Learned estimates of DFT results for materials that may not exist:

We ran ML-r2SCAN on tetragonal B6Zr5 (P4/mmm, no. 123) and found that its shear modulus is 153 GPa.
We ran ML-r²SCAN+U+rVV10 on monoclinic O12Ra3SrV4 (Pm, no. 6) and found that its bulk elastic modulus is 117 GPa.
When ZnGeF6 (R-3) is calculated with ML-r2SCAN, the clamped-ion permittivity ε∞ computed with the r2SCAN functional is 2.24.
When monoclinic HfLaO(1 0 0) surface (P2_1/c, no. 14) is calculated with ML-r2SCAN, the workfunction is 2.51 eV.